Output of a DFT surrogate for real and hypothetical materials (not first-principles results)

PrFe₁₁CuO₁₉ (space group Pmc2₁)
functional: ML-r²SCAN
⟨ħω_LO⟩: 64.1 meV

SrSnTeO₆ (space group P312)
functional: ML-r²SCAN, of the electrons alone, at long wavelengths
refractive index: 1.79